compound	space group	case	theory	remark	result
Al4Au6Ca	P-6m2	(20-21) face	ML-r2SCAN	-	work function 4.24 eV
Ta3Sc2B2	Cmmm	-	ML-r2SCAN	-	energy of formation -0.38 eV/atom
C8H6Br2N2S	Pca21	-	ML-HSE06	-	electronic permittivity 3.16
Pt3Sn(111) on VSi-ended V3Si(001) (A15 structure)	-	-	ML-r2SCAN+rVV10	this method failed a lab check	work of separation 4.14 J/m²